* K2PaTaO6 (P4mm), Ta migration by the vacancy mechanism, charge: 2, path: the easiest: ML-r²SCAN on a learned potential's paths migration barrier 3.19 eV
* Ga₂Se₃ (digallium triselenide) (P6₁), selenium interstitial migration, path: the easiest: ML-r²SCAN+rVV10 on a learned potential's paths migration barrier 0.34 eV
* CuAl₂ (copper dialuminide) (I4/mcm), aluminum vacancy hopping, path: the easiest: ML-r²SCAN on a learned potential's paths migration barrier 0.58 eV
* La₃ScO₆ (R3̄), oxygen vacancy hopping, ion charge: -2, path: the easiest: ML-HSE06 on a learned potential's paths migration barrier 0.66 eV